Machine-learning estimates, not calculations

## Pm-3m NbIr3(110) on Pbam Ca2SnO4(101)
ML-r2SCAN+rVV10 results
remark: this method failed a lab check: work of separation
work of separation: 2.4 J/m²

## Pm-3m PrCd(110) on I-4 ZnIn2Se4(100)
ML-r2SCAN+rVV10 results
remark: this method failed a lab check: work of separation
work of separation: 1.6 J/m²

## Pm-3m LaPb₃(111)/P-3m1 NiTe₂(0001) interface
ML-r2SCAN+rVV10 results
work of separation: 0.9 J/m²

## R-3m MoB₂(10-14)/Fm-3m Al(100) interface
ML-r2SCAN+rVV10 results
work of separation: 2.8 J/m²

## Fm-3m Pb(100)/Pbcn W₂C(111) interface
ML-r2SCAN+rVV10 results
work of separation: 2.3 J/m²

## Rh(111) on Ta-ended Ta2N(0001) (ε-Fe2N structure)
ML-r2SCAN+rVV10 results
remark: this method has passed no lab check, and failed one on pairs that react
work of separation: 6.3 J/m²

## Pm-3m SmRh(111)/P6₃/mmc TaS₂(0001) interface
ML-r2SCAN+rVV10 results
work of separation: 2.5 J/m²

## Fm-3m Ni(111)/Pm-3n Nb₃Ge(111) interface
ML-r2SCAN+rVV10 results
work of separation: 3.8 J/m²

## Fm-3m TbTe(100)/Im-3m Mo(110) interface
ML-r2SCAN+rVV10 results
work of separation: 2.2 J/m²

## Pnma LaYO₃(100)/Pnma SrZrO₃(001) interface
ML-r2SCAN+rVV10 results
work of separation: 2.7 J/m²

## R-3m PtTe(0001) on Pnma Pt2Ge3(100)
ML-r2SCAN+rVV10 results
work of separation: 1.3 J/m²

## P6₃mc Ru₇B₃(0001)/R-3 BaSnF₆(11-20) interface
ML-r2SCAN+rVV10 results
remark: this method failed a lab check: work of separation
work of separation: 0.7 J/m²